Neither calculated nor measured, every value below is a machine-learned model's estimate of what the named method would find. Some random noise has been added.

The separation energy per unit area (after relaxation, impurity kept on the side that minimizes the energy) for Fe(110) on MoB(112) with Mn impurities at 6.9e14 cm⁻² where the two meet (remark: not checked against measurements), according to surrogate r2SCAN, is about 5.7 J/m².
Density functional theory with surrogate r2SCAN+rVV10 puts the relaxed separation work for the Mo(110)/W2C(111) boundary decorated with an amount of Ti equivalent to 0.57 ML (remark: this method has passed no lab check, and failed one on pairs that react) at about 4.8 J/m².
Note on Au(001) bonded to α-cristobalite-type SiO2(101) with O at an areal density of 10.6 nm^-2 in between (remark: this method failed a lab check: a work of adhesion's change between two substrates): work of separation with surrogate r2SCAN+rVV10 is 0.4 J/m².
For the W(110)/quartz-type SiO2(0001) boundary decorated with 2.4 Cr atoms per square nanometre (remark: this method failed a lab check: a work of adhesion's change between two substrates), we find the surrogate r2SCAN+rVV10 relaxed work of separation (cost per unit area of detaching the film, with the impurity on the more favourable face) to be 0.7 J/m².
The table lists the surrogate r2SCAN+rVV10 work of separation (relaxed separated slabs minus the joined interface, per unit area, with the impurity on its preferred side) for the Pt(001)/Pd-ended PdCoO2(0001) interface after the addition of 10.9 atoms of O per square nanometre (remark: this method has passed no lab check, and failed one on pairs that react) as 2.6 J/m².
